Q: What does ML-r²SCAN+D4 give for Ca1 Cu1 S3 Y1 (#62)?
A: The ΔHf is -1.91 eV per atom.

Q: What does ML-r²SCAN and r²SCAN+rVV10 give for As3 Ga5 Te3 (#25)?
A: The ε∞ is 11.0.

Q: What does ML-DFT (r2SCAN) give for Hf2 Ni9 Sc1 (#166)?
A: The B0 is 188 GPa.

Task: estimate the ML-DD-RSH-CAM result for a Mo_{V} center in Al1 O9 V3 (#15) (remark: further charges may be stable).
Answer: (+/0) level relative to the valence band maximum 3.83 eV

Task: estimate the ML-hybrid DFT (HSE06) result for Sc6BiAs2P3 (C2/m).
Answer: estimated Eg 0.00 eV

Task: estimate the ML-DFT (r2SCAN) result for the (101) surface of OsNi2 (C2/m).
Answer: work function φ 5.22 eV

Task: estimate the ML-DFT (r2SCAN) result for Cs2CdCr4O14·2H2O (#2).
Answer: static εr 6.23

Task: estimate the ML-DFT (r2SCAN) result for F5 Tl1 (#15).
Answer: me* 1.15 mₑ

Q: What does ML-r²SCAN+rVV10 give for glassy Al7Ni4B83N6 (1.938 g/cc) (remark: a learned potential made the glass)?
A: The formation energy E_f is 0.12 eV per atom.

Q: What does ML-hybrid DFT (HSE06) give for Mo1 O4 Tl2 (#62)?
A: The ε∞ is 4.01.

Q: What does ML-r²SCAN+U give for Fe1 Nb1 O6 Pd1 (#163) (remark: without LO-TO splitting)?
A: The highest phonon wavenumber at q = 0 (without LO–TO splitting) is 724 cm^-1.

Task: estimate the ML-hybrid DFT (HSE06) result for glassy (SiO2)0.611(La2O3)0.194(Sc2O3)0.125(Ta2O5)0.069 (remark: a learned potential made the glass).
Answer: estimated electronic band gap taking tail states into account 5.55 eV